1. Cu2Cd3(SO4)2(OH)6·4H2O in P-1, triclinic: ML-r²SCAN bulk elastic modulus 51 GPa
2. Li2PdSnZn in R3m, (0001) surface: an ML model of the study of adsorption in HSE06 (starting from r²SCAN's structures) adsorption energy E_ads of H at the HSE06 level 0.0 eV
3. β-(Al0.625Ga0.375)2O3/β-Al1.25In0.5Ga0.25O3 heterostructure, strained to β-AlGaO3 (010): an ML model of a dielectric-dependent hybrid+SOC (remark: this method failed a lab check) conduction band offset ΔEc (positive if lower in β-Al1.25Ga0.75O3) -1.1 eV
4. Ta2AgF12 (2L): ML-r²SCAN+rVV10 (remark: this method failed a lab check) separation energy per unit area 0.26 J/m²
5. amorphous Zn51Se21Ti15Al13 oxide: ML-r²SCAN with HSE06's shift (remark: a learned potential made the glass; this method failed a lab check) estimated Tauc band gap 4.1 eV
6. KGaAs4 in Pnma, orthorhombic: ML-r²SCAN shear elastic modulus 23 GPa
7. ScPtLi in P-62m, (30-32) surface: ML-r²SCAN WF 3.3 eV
8. MnRuMgGe in F-43m, cubic: ML-r²SCAN shear elastic modulus 52 GPa
9. film of Ti3AlN(110) on YCuS2(100), fit 2: ML-r²SCAN+rVV10 (remark: this method failed a lab check) work of separation per unit area 2.3 J/m²
10. NiI2 (2L): ML-r²SCAN+rVV10 (remark: this method failed a lab check) separation energy per unit area 0.23 J/m²
11. Cu2Zn3O5 in C2, monoclinic: ML-HSE estimated E_gap 2.5 eV
12. SrGeTe2 in R3m, rhombohedral: ML-r²SCAN and r²SCAN+rVV10 static k value 40
13. Ca5Ta4O15 in P-3c1, trigonal, Ca diffusion via vacancies, ion charge: 2, path: the easiest: ML-HSE06 on a learned potential's paths E_mig 0.8 eV
14. a-Zr–Ti–La–O (15.3 at.% Zr, 14.9 at.% Ti, 3.7 at.% La and 66 at.% O): ML-r²SCAN with HSE06's shift (remark: a learned potential made the glass; this method failed a lab check) estimated Tauc band gap 4.3 eV
15. a-Ga–Zn–Ge–O (31 at.% Ga, 5.2 at.% Zn, 4 at.% Ge and 59.8 at.% O): ML-r²SCAN+rVV10 (remark: a learned potential made the glass) density 5.2 g/cm3
16. Os3Mo in contact with a-HfO2: ML-r²SCAN (remark: a learned potential made the glass; this method failed a lab check) gate electrode EWF 4.3 eV